Estimated by a model fitted to DFT

Formula & Symmetry & System & Theory & Result \\
\hline
zinc-blende GaP & - & Mg-vacancy pair (MgGa–VGa) & estimated hybrid DFT (HSE06) & binding energy for Mg_{Ga} (q = -1) + v_{Ga} (q = -2) → (Mg_{Ga}-v_{Ga}) (q = -3) (energy cost of separating the pair) -0.37 eV \\
B1 MgO & - & Ti-Y pair (TiMg–YMg) & surrogate hybrid DFT (HSE06) & binding energy for Ti_{Mg} (q = +1) + Y_{Mg} (q = +1) → (Ti_{Mg}-Y_{Mg}) (q = +2) (energy cost of separating the pair) -0.36 eV \\
diamond cubic Si & Fd-3m & B on Si's site next to Pd on Si's site & surrogate hybrid DFT (HSE06) & binding energy for B_{Si} (q = -1) + Pd_{Si} (q = +2) → (B_{Si}-Pd_{Si}) (q = +1) (energy cost of separating the pair) 0.71 eV \\
θ-Al2O3 & - & N-Zr pair (NO–ZrAl) & estimated hybrid DFT (HSE06) & binding energy for neutral defects (energy cost of separating the pair) 3.76 eV \\
wurtzite ZnO & P63mc & interstitial Cl next to interstitial Fe & ML-hybrid DFT (HSE06) & binding energy for neutral defects (energy cost of separating the pair) 0.25 eV \\
4H-SiC & P63mc & B on Si's site next to interstitial Cr & ML-predicted hybrid DFT (HSE06) & binding energy for B_{Si} (q = -1) + Cr_{i} (q = 0) → (B_{Si}-Cr_{i}) (q = -1) (energy cost of separating the pair) 0.98 eV \\
C & No. 227 & Ga-Re pair (GaC–ReC) & estimated hybrid DFT (HSE06) & binding energy for Ga_{C} (q = -1) + Re_{C} (q = +1) → (Ga_{C}-Re_{C}) (q = 0) (energy cost of separating the pair) 1.39 eV \\
HfZrO4 & No. 7 & Li-S pair (LiHf–SO), ordered arrangement of the alloy atoms & surrogate hybrid DFT (HSE06) & binding energy for Li_{Hf} (q = -1) + S_{O} (q = +6) → (Li_{Hf}-S_{O}) (q = +5) (energy cost of separating the pair) 5.54 eV \\
cubic In2O3 & - & Ga-vacancy pair (GaIn–VIn) & surrogate hybrid DFT (HSE06) & binding energy for Fermi level at the conduction band minimum (energy cost of separating the pair) 0.13 eV \\
cubic GaAs & - & O-K pair (O_{As}–K_{i}) & ML-hybrid DFT (HSE06) & binding energy for neutral defects (energy cost of separating the pair) 1.35 eV \\
wurtzite AlN & P63mc & As on N's site next to Ga on Al's site & ML-predicted hybrid DFT (HSE06) & binding energy for As_{N} (q = +2) + Ga_{Al} (q = 0) → (As_{N}-Ga_{Al}) (q = +2) (energy cost of separating the pair) 0.29 eV \\
wurtzite GaN & No. 186 & Ga-Li pair (Ga_{i}–Li_{i}) & ML-estimated hybrid DFT (HSE06) & binding energy for neutral defects (energy cost of separating the pair) 0.39 eV \\
zinc-blende SiGe & - & Al-B pair (AlGe–BSi), ordered arrangement of the alloy atoms & ML-predicted hybrid DFT (HSE06) & binding energy for neutral defects (energy cost of separating the pair) -0.1 eV \\
monoclinic HfO2 & - & Ba-P pair (BaHf–PHf) & estimated hybrid DFT (HSE06) & binding energy for Fermi level at the host's own trapped hole's level (energy cost of separating the pair) 1.38 eV \\
monoclinic ZrO2 & P21/c & Al on Zr's site next to interstitial Ni & estimated hybrid DFT (HSE06) & binding energy for Al_{Zr} (q = -1) + Ni_{i} (q = +2) → (Al_{Zr}-Ni_{i}) (q = +1) (energy cost of separating the pair) 1.35 eV \\